ML-r²SCAN+rVV10 gives a neutral vacancy on the sulfur sublattice (VS) in monoclinic Pa2S8Sr3 (C2/m, monoclinic) (S-rich) a formation enthalpy of 3.53 eV.
ML-r²SCAN+rVV10 gives a neutral vacancy on the titanium sublattice (VTi) in monoclinic IrSe6Ti2 (C2/m, monoclinic) (Ti-rich) a formation enthalpy of 5.70 eV.
ML-DFT-r2SCAN predicts that a neutral vacancy on the scandium sublattice (VSc) in orthorhombic InSc6Y2 (Immm, orthorhombic) (Sc-rich) has a formation enthalpy of 1.44 eV.
ML-DFT-r2SCAN predicts that a neutral vacancy on the gallium sublattice (VGa) in orthorhombic ordered Ga0.6In0.4 (Pmma, orthorhombic) (Ga-rich) has a formation enthalpy of 0.04 eV.
ML-DFT-r2SCAN gives a neutral vacancy on the zinc sublattice (VZn) in tetragonal Pd9PtZn2 (P4/mmm, tetragonal) (Zn-rich) a formation enthalpy of 2.49 eV.
ML-DFT-r2SCAN predicts that a neutral vacancy on the ruthenium sublattice (VRu) in tetragonal Co2CrRu (P4/mmm, tetragonal) (Ru-rich) has a formation enthalpy of 2.13 eV.
ML-r²SCAN+rVV10 predicts that a neutral S vacancy in BaCuSi2BS7 (P31) (S-rich) has a formation enthalpy of 2.15 eV.
ML-DFT-r2SCAN gives a neutral Ti vacancy in TiSn2 (Fddd) (Ti-rich) a formation enthalpy of 1.69 eV.